ML estimates for known or invented materials

According to ML-DFT-r2SCAN, ZnSc2Ge2(0 1 1) (No. 71) has a work function Φ of 4.04 eV. At the ML-DFT-r2SCAN level, Hg3Pd20P6(3 1 1) (No. 225) shows a work function Φ of 4.77 eV.